These calculated values have been blurred a little, so none is exact.

For vacancy-mediated In diffusion on the Nb sublattice in niobium metal (Nb) (Im-3m, bcc), we find the approximate DFT (r2SCAN) activation energy for diffusion to be 3.00 eV.
The predicted activation energy for diffusion for vacancy-mediated vanadium diffusion on the Ru sublattice in ruthenium metal (Ru) (P63/mmc, hcp), using approximate DFT (r2SCAN), is 5.03 eV.
Q: What is the approximate DFT (r2SCAN) activation energy for diffusion for Al migration by the vacancy mechanism in Rh (Fm-3m, fcc, on Rh's site, paired with a vacancy of Rh)? A: 3.6 eV.
The predicted activation energy for diffusion for vacancy-mediated W diffusion on the Co sublattice in cobalt metal (Co) (P63/mmc, hcp), using approximate DFT (r2SCAN), is about 2.6 eV.
The approximate DFT (r2SCAN) functional places the activation energy for diffusion for Pd migration by the vacancy mechanism in Nb (Im-3m, bcc, on Nb's site, paired with a vacancy of Nb) at 3.9 eV.
For vacancy-mediated Sn diffusion on the Ti sublattice in titanium (Ti) (P63/mmc, hcp), approximate DFT (r2SCAN) gives the activation energy for diffusion as 2.28 eV.
With the approximate DFT (r2SCAN) functional, the activation energy for diffusion for vacancy-mediated W diffusion on the Ti sublattice in titanium (Ti) (P63/mmc, hcp) works out to 2.8 eV.
